Estimates for ideal, clean interfaces

* Fm-3m YB12(110) on Fm-3m K2O(110): ML-estimated r2SCAN+rVV10 (remark: this method failed a lab check: work of separation) ideal work of separation (W$_{sep}$) 2.3 J/m^2
* P4/mmm CuAu(101) on P42/mnm CrO2(100): ML-estimated r2SCAN+rVV10 ideal work of separation (W$_{sep}$) 1.7 J/m^2